This document contains no calculations or measurements, only machine-learned estimates of what each named method would give. Some random noise has been added.

The ML-r2SCAN+rVV10 number for the relaxed adhesion energy (work per area to split the interface, minimized over which surface keeps the impurity) of an overlayer of Au(001) on CoSi(110) (FeSi structure) with N at a coverage of 1.00 ML at the buried interface (remark: this method has passed no lab check, and failed one on pairs that react) is about 0.9 J/m².
In the case of a single C atom replacing Si at an interface site in the Mo3Ge (A15)/Si(001) stack (remark: an idealized interface), the minimum segregation energy (interface minus semiconductor interior, at the most favourable site) from ML-r2SCAN is about -0.2 eV.
For the trapping energy (energy released when the neutral cluster binds one more neutral interstitial) of an interstitial Zn atom held at a dopant-vacancy complex of composition S4V in Si, ML-HSE06 yields 1.2 eV.
Modelling the vacancy-dopant cluster Se3NV in Ge (Fd-3m) (remark: all defects neutral) with ML-HSE06, one finds that the cumulative binding energy is about 8.7 eV.
For a system consisting of one Ru atom in an interstitial position bound to the vacancy-dopant cluster Zn4V in silicon, the ML-HSE06 sequential binding energy (energy with which the preformed neutral cluster holds one further neutral interstitial) is about 2.71 eV.
Entry for a single La vacancy adjacent to substitutional Mo on the Al site in LaAlO3 (R-3c): ML-HSE06 binding energy (separated minus paired, all defects neutral) = 1.8 eV.
For the binding energy of the first-neighbour pair formed by interstitial Co and As on the F sublattice in fluorite CaF2 (remark: all defects neutral), ML-HSE06 yields 4.9 eV.
The interfacial segregation energy that ML-r2SCAN assigns to the Ni3Ge (Cu3Au type)/Si(001) interface with an interstitial Au atom (remark: an idealized interface) is -1.70 eV.
This section concerns SiGe (F-43m) containing one N atom in place of a host Si atom and interstitial Nb as nearest neighbours, whose neutral-pair binding energy in ML-HSE06 is 2.7 eV.
